Estimated by a model fitted to DFT

compound & space group & case & functional & remark & result \\
\hline
zircon-type HfSiO4 & - & Al-on-Si substitution paired with a single Ge atom replacing Si at nearest-neighbour distance & ML-predicted HSE06 & - & binding energy in the neutral charge state 0.07 eV \\
SiC & - & Mo_C bound to a nearest-neighbour C vacancy with charge -2, 4H & estimated HSE06 & - & rate-limiting migration barrier 4.21 eV \\
SiGe, ordered as zinc blende (the real alloy is random) & - & B on Ge's site next to interstitial Li & ML-estimated HSE06 & - & binding energy (positive if they attract) (B_Ge(-1) + Li_i(+1) → B_Ge–Li_i(0)) 0.3 eV \\
tetragonal SrTiO3 & - & complex of an In_Sr substitution and a Mg_Ti substitution & ML-predicted HSE06 & shallow levels aren't counted & position of the +1/-1 level above the VBM 0.75 eV \\
InP & F-43m & Mn in interstitial configuration in charge state +3, zinc-blende & ML-predicted HSE06 & - & rate-limiting migration barrier 1.2 eV \\
Y3Al5O12 & - & vacancy-mediated I_O (V_O partner) in charge state -1, garnet & estimated HSE06 & - & hopping barrier for long-range diffusion 4.23 eV \\
m-HfO2 & - & extra Na atom between lattice sites as a nearest neighbour of In on the Hf sublattice & estimated HSE06 & - & energy lowering upon pairing, In_Hf(-1) + Na_i(-1) → In_Hf–Na_i(-2) 0.39 eV \\
diamond cubic Si & Fd-3m & V_Si-C_i pair & ML-estimated HSE06 & - & energy released by the reaction v_Si(-1) + C_i(0) → v_Si–C_i(-1) 3 eV \\
monoclinic ZrO2 & - & Si on Zr's site next to interstitial Cr & ML-predicted HSE06 & - & neutral complex dissociation energy 1.15 eV \\
beta-Ga2O3 & C2/m & Fe on Ga's site next to Y on Ga's site & ML-HSE06 & shallow levels aren't counted & transition level above valence band (+1/0) 0.78 eV \\
fluorite CaF2 & - & Cl substituting for F as a nearest neighbour of the C_F substitutional defect & ML-HSE06 & - & reaction energy gain for C_F(+5) + Cl_F(0) → C_F–Cl_F(+5) 1.7 eV \\
wurtzite GaN & P63mc & P replacing a N atom paired with an O_i interstitial & ML-predicted HSE06 & - & binding energy for P_N(0) + O_i(0) → P_N–O_i(0) 0.3 eV \\
CdTe & F-43m & interstitial Pd, q = +2, zinc-blende & estimated HSE06 & - & energy barrier for diffusion (excluding formation) 0.71 eV \\
hexagonal La2O3 & - & nearest-neighbor pair of Mn in place of one La atom and an Al atom occupying a La site & ML-estimated HSE06 & - & energy lowering upon pairing, Al_La(0) + Mn_La(+1) → Al_La–Mn_La(+1) 0.28 eV \\
sapphire (Al2O3) & - & Ca_Al-Na_i complex & surrogate HSE06 & - & binding energy (positive if they attract) (between neutral defects) 7.62 eV \\
YF3 & Pnma & Nb migration by the interstitial mechanism, orthorhombic, charge +3 & ML-predicted HSE06 & - & migration barrier 1.89 eV \\
Cu & - & Na_Cu–V_Cu pair, fcc & estimated r2SCAN & - & migration barrier 0.95 eV \\
rutile SnO2 & - & substitutional Ag on the Sn site as a nearest neighbour of the Zn_Sn substitutional defect & estimated HSE06 & - & complex binding energy for total charge -4 -0.96 eV \\
β-Si3N4 & - & C on Si's site next to C on Si's site & surrogate HSE06 & - & Fermi-level-dependent binding energy at the conduction band's bottom -1.16 eV \\
BN & F-43m & substitutional barium on the boron sublattice next to interstitial iron & ML-HSE06 & shallow levels aren't counted & CBM-referenced depth of ε(+2/+1) 5.14 eV \\
InGaZnO4 & P2/m & complex of the Cd_Ga substitutional defect and substitutional Si on the Ga site at nearest-neighbour separation, an ordered alloy & estimated HSE06 & - & binding energy evaluated at the conduction band's bottom 0.58 eV \\
zinc-blende ZnSe & - & Nb_Zn-Mn_i complex & ML-predicted HSE06 & shallow levels aren't counted & +1/0 charge-state transition energy above the VBM 1.6 eV \\
cubic GaAs & - & one Sn atom in place of a host Ga atom in the first coordination shell of interstitial Li & surrogate HSE06 & - & binding energy (attraction positive) for Sn_Ga(+1) + Li_i(+1) → Sn_Ga–Li_i(+2) -0.32 eV \\
zinc-blende GaP & - & In_Ga-Li_i complex & ML-predicted HSE06 & - & charge-neutral pair binding energy 0.06 eV \\
sinoite (Si2N2O) & - & substitutional W on the Si site as a nearest neighbour of O substituting for N & estimated HSE06 & - & charge-conserving binding energy for O_N(-1) + W_Si(-2) → O_N–W_Si(-3) 1 eV \\
MgO & Fm-3m & one Nb atom in place of a host Mg atom and the F_i defect side by side & ML-HSE06 & shallow levels aren't counted & 0/-1 level, VBM-referenced 5.79 eV \\
zinc-blende GaSb & - & Te at a Sb site next to an extra, interstitial H atom & ML-estimated HSE06 & - & binding energy with pair and constituents neutral 1.22 eV \\
germanium & - & interstitial Na atom and the P-on-Ge substitution on neighbouring sites & surrogate HSE06 & shallow levels aren't counted & E_C − ε(+2/0) 0.23 eV \\
Cu2O & Pn-3m & Ti replacing a Cu atom next to interstitial Co & surrogate HSE06 & - & equilibrium binding energy at the conduction band's bottom 0.73 eV \\
TaC & Fm-3m & vacancy-mediated phosphorus diffusion, rock-salt, on Ta's site, paired with a vacancy of Ta & surrogate r2SCAN & - & migration barrier 4.71 eV \\
rhombohedral YOF & - & interstitial Ti in charge state +4 & estimated r2SCAN & - & kinetic barrier to long-range diffusion 2.27 eV \\
tungstenite (WS2) & P63/mmc & Ta substituting for W in the first coordination shell of Re at a site normally held by W & estimated HSE06 & - & binding energy (positive if they attract) (Re_W(+1) + Ta_W(-1) → Re_W–Ta_W(0)) 0.43 eV \\